Rough figures, taken from calculations and perturbed at random.

The valence band offset E$_v$(Si$_{0.28125}$Ge$_{0.59375}$Sn$_{0.125}$) − E$_v$(Ge) obtained with approximate HSE06+SOC for Si0.28125Ge0.59375Sn0.125/Ge on Ge(001) is about -0.17 eV.
The approximate HSE06+SOC number for the valence band offset E$_v$(GaN) − E$_v$(In$_{0.1875}$Al$_{0.8125}$N) of the GaN/In$_x$Al$_{1-x}$N (x = 0.1875) heterojunction, (0001) orientation, at the in-plane lattice constant of ZnO (remark: this method failed a lab check: barrier for holes) is 0.3 eV.
Here the valence band offset E$_v$(In$_{0.6875}$Al$_{0.3125}$As$_{0.9375}$Sb$_{0.0625}$) − E$_v$(In$_{0.3125}$Al$_{0.6875}$As$_{0.75}$Sb$_{0.25}$) for In0.6875Al0.3125As0.9375Sb0.0625/In0.3125Al0.6875As0.75Sb0.25 on GaAs0.25Sb0.75(001) is given by approximate HSE06+SOC as about 0.07 eV.
In approximate HSE06+SOC, the valence band offset E$_v$(GaAs$_{0.5625}$P$_{0.4375}$) − E$_v$(In$_{0.75}$Al$_{0.25}$P) associated with GaAs0.5625P0.4375/In0.75Al0.25P on GaAs(001) is 0.29 eV.
Note that the approximate HSE06+SOC valence band offset E$_v$(GaAs$_{0.125}$P$_{0.875}$) − E$_v$(Al$_{0.0625}$Ga$_{0.9375}$P) for GaAs0.125P0.875/Al0.0625Ga0.9375P on GaP(001) is 0.10 eV.
The approximate HSE06+SOC number for the valence band offset E$_v$(In$_{0.125}$Ga$_{0.875}$As) − E$_v$(GaAs$_{0.875}$Sb$_{0.125}$) of the In$_x$Ga$_{1-x}$As (x = 0.125)/GaAs$_{1-x}$Sb$_x$ (x = 0.125) heterojunction, (001) orientation, at the in-plane lattice constant of GaAs is about -0.11 eV.
